Estimated by a model fitted to DFT

4H-SiC, defect pair of Te on the Si site and the O interstitial (Te(Si)–O(i)) / ML-estimated HSE06 (remark: shallow levels aren't counted) / trap level Et − Ev (0/−2): 3.03 eV
baddeleyite-type HfO2, defect pair of Fe on the Hf site and the O self-interstitial (Fe(Hf)–O(i)) / ML-HSE06 (remark: shallow levels aren't counted) / trap level Et − Ev (+1/0): 1.04 eV